To the reader: each result here is what a machine-learned model estimates the named functional would give, not a calculation or measurement. Some random noise has been added.

Turning to the interface between Ag(111) and Ti-ended Ti5Si3(10-11) (Mn5Si3 structure) containing N at 13.9 atoms per nm² (remark: not checked against measurements), the ML-r2SCAN work of separation (relaxed separated slabs minus the joined interface, per unit area, with the impurity on its preferred side) amounts to 0.5 J/m2.
In this work, the relaxed work of separation for Cu(111) on Pd2Si(10-11) (Fe2P structure) with 5.9e14 S atoms per square centimetre trapped beneath the film (remark: this method has passed no lab check, and failed one on pairs that react) at the ML-r2SCAN+rVV10 level is 1.7 J/m².
For the relaxed adhesion energy (work per area to split the interface, minimized over which surface keeps the impurity) of Al-ended Ti2AlC(0001) (211 MAX structure) coated with Ag(001), with 8.3 atoms/nm² of S at the boundary (remark: not checked against measurements), ML-r2SCAN yields 0.63 J/m2.
In ML-r2SCAN, the relaxed film-substrate work of separation associated with Ag(001) in contact with α-cristobalite-type SiO2(111) across an interface containing a sheet density of 1.1e15 F atoms per cm² (remark: not checked against measurements) is 0.51 J/m².
Checked the ML-r2SCAN work of separation (relaxed, with the impurity staying on whichever surface gives the lower energy) for Au(001) on Al-ended Nb2AlC(0001) (211 MAX structure) with a sheet density of 4.0e14 H atoms per cm² where the two meet (remark: not checked against measurements) and got 2.46 J/m².
For a layer of Pb(001) on a substrate of WSi2(110) (molybdenum disilicide structure) with H impurities at 5.0e14 cm⁻² sandwiched between them (remark: not checked against measurements), we find the ML-r2SCAN separation energy per unit area (after relaxation, impurity kept on the side that minimizes the energy) to be about 0.7 J/m2.
Within the ML-r2SCAN+rVV10 approximation, the film-substrate work of separation (including relaxation, with the impurity remaining on the surface where it is more stable) for the Ni(001)/HfO2(001) (baddeleyite structure) interface after the addition of 9.5 atoms/nm² of Ti (remark: this method failed a lab check: a work of adhesion's change between two substrates) takes the value 3.3 J/m2.
Based on ML-r2SCAN, the relaxed separation energy per unit area for LaAlO3(10-14) (rhombohedral perovskite structure) coated with W(110), with 9.9e14 H atoms per square centimetre at the boundary (remark: not checked against measurements) is estimated at 0.9 J/m².
This section concerns Sn(100) in contact with TiSi2(010) (C49 structure) across an interface containing F at an areal density of 13.3 nm^-2 (remark: this method has passed no lab check, and failed one on pairs that react), whose relaxed adhesion energy (work per area to split the interface, minimized over which surface keeps the impurity) in ML-r2SCAN+rVV10 is about 0.7 J/m².
The ML-r2SCAN prediction for the relaxed work of separation (impurity left on the energetically preferred surface) of the Cu(111)/N-ended tungsten carbide-type TaN(10-12) stack with 13.6 Cr atoms per square nanometre between the layers (remark: not checked against measurements) is 3.5 J/m2.
Here the relaxed work of adhesion for an overlayer of Au(001) on ReB2(10-10) (rhenium diboride structure) with N at a dose of 6.2e14 cm^-2 at the buried interface (remark: not checked against measurements) is given by ML-r2SCAN as about 1.39 J/m².
Next is the Pd(001)/C-ended tungsten carbide-type WC(0001) boundary decorated with S impurities at 1.1e15 cm⁻² (remark: not checked against measurements), where ML-r2SCAN puts the relaxed adhesion energy (work per area to split the interface, minimized over which surface keeps the impurity) at about 1.12 J/m².
Using ML-r2SCAN, we find that the interfacial work of separation (both surfaces relaxed, impurity retained by the one that binds it more strongly) for Ag(111) on rock salt-type VN(001) with P impurities at 4.8e14 cm⁻² where the two meet (remark: not checked against measurements) is about 0.4 J/m².
Checked the ML-r2SCAN relaxed work of separation (impurity left on the energetically preferred surface) for a film of Ru(0001) on ZrC(110) (rock salt structure) with F at 0.40 monolayer coverage at the interface (remark: not checked against measurements) and got 1.0 J/m2.
